Estimates for ideal, clean interfaces

| compound | functional | remark | separation work [J/m2] |
|---|---|---|---|
| I-42d CaGeN2(110) on Cmcm InPO4(010) | ML-estimated r2SCAN+rVV10 | - | 0.8 |
| zirconium dodecaboride (100) (Fm3̄m) on a hafnium oxide (001) (P4₂/nmc) substrate | ML-estimated r2SCAN+rVV10 | this method failed a lab check: work of separation | 2.2 |